Estimates for ideal, clean interfaces

| compound | functional | remark | result |
|---|---|---|---|
| cubic Li₂S (110) grown on tetragonal RbAlF₄ (100) | ML-estimated r²SCAN+rVV10 | - | ideal work of separation (W_sep) 0.68 J m⁻² |
| P63/mmc ZrNi3(0001) on Fm-3m Ac(111) | ML-estimated r²SCAN+rVV10 | - | ideal work of separation (W_sep) 2.82 J m⁻² |
| WC-type ZrTe (112̄0) grown on tetragonal TaP (001) | ML-estimated r²SCAN+rVV10 | - | ideal work of separation (W_sep) 2.97 J m⁻² |
| orthorhombic NbB (111) grown on fcc Pt (100) | ML-estimated r²SCAN+rVV10 | - | ideal work of separation (W_sep) 5.6 J m⁻² |
| CuAu (101)/NaTaO₃ (010) stack | ML-estimated r²SCAN+rVV10 | this method failed a lab check: a work of adhesion's change between two substrates | separation work 0.63 J m⁻² |
| rhombohedral NaRhO₂ (101̄4) grown on triclinic In₄Sn₃O₁₂ (001) | ML-estimated r²SCAN+rVV10 | - | ideal work of separation (W_sep) 1.73 J m⁻² |
| rhombohedral SbI₃ (011̄2) grown on orthorhombic CaTiO₃ (001) | ML-estimated r²SCAN+rVV10 | - | ideal work of separation (W_sep) 0.39 J m⁻² |
| cubic Mo₃Si (100) grown on ferroelectric orthorhombic HfO₂ (100) | ML-estimated r²SCAN+rVV10 | this method failed a lab check: work of separation | ideal work of separation (W_sep) 1.99 J m⁻² |